ML-HSE06+SOC gives the Zn0.9375Mg0.0625Se0.25Te0.75/CdSTe (87.5% Te) interface, strained to Zn0.125Cd0.875Te (001) (remark: this method failed a lab check) an electron barrier from the first layer into the second of -0.29 eV.

ML-r2SCAN meta-GGA gives NiTh6C4 [#63] an estimated band gap of 0.00 eV.

ML-r2SCAN+rVV10 with HSE06 band edges gives Li3N(10-10) with a rhombohedral LaAlO3(01-12) overlayer a valence offset (film less substrate) of -2.08 eV.

ML-r2SCAN with HSE06 band edges gives the Ge(111)–Sc5Sn3 interface (remark: this method failed a lab check) an electron barrier of 0.40 eV.

an ML model of a dielectric-dependent hybrid+SOC gives PbSn0.5Ti0.5O3/SrHfO3 on K0.5Na0.5NbO3(001) (remark: this method failed a lab check) an electron barrier from the first layer into the second of 2.04 eV.

ML-PBEsol+U predicts that CdNa4TeO6 [#12] has a static dielectric constant of 10.0.

ML-r2SCAN+rVV10 predicts that amorphous Sb4Te80S16 (remark: a learned potential made the glass) has a Young's modulus of 18.8 GPa.

ML-r2SCAN+rVV10 with HSE06 band edges predicts that Pn-3m Cu2O(110) on Cmcm Al2TiO5(010) has a valence offset (film less substrate) of 3.21 eV.

ML-r2SCAN+rVV10 predicts that a film of InGaN2(010) [wurtzite (10-10)] on trigonal Pr2O3(0001) (remark: this method failed a lab check) has a work of separation of 1.54 J/m².

ML-r2SCAN+rVV10 with HSE06 band edges gives RbErO2(0001) with a Mg2Ge(111) overlayer (remark: 4f levels left out) a valence offset (film less substrate) of 0.15 eV.

ML-RPBE predicts that the (11-20) surface of Nb2Co3Ge [P-3m1] has a work function of 4.24 eV.

ML-r2SCAN meta-GGA predicts that beta-MoZnO4 (remark: without LO-TO splitting) has a highest zone-center phonon frequency of 878 cm-1.

ML-r2SCAN meta-GGA predicts that Sr9Ir5O24 [R-3c] has a formation energy of -1.98 eV/atom.

ML-r2SCAN+rVV10 gives amorphous arsenic-tellurium-sulfur (33 at.% As, 30 at.% Te and 37 at.% S) (remark: a learned potential made the glass) a formation energy of 0.02 eV/atom.

ML-r2SCAN meta-GGA gives Ca11Ba3Ge12 [#2] a plasma frequency of 1.22 eV.

ML-r2SCAN+rVV10 gives a film of SrIn2P2(0001) on PbCl2(100) (remark: this method failed a lab check) a work of separation of 0.86 J/m².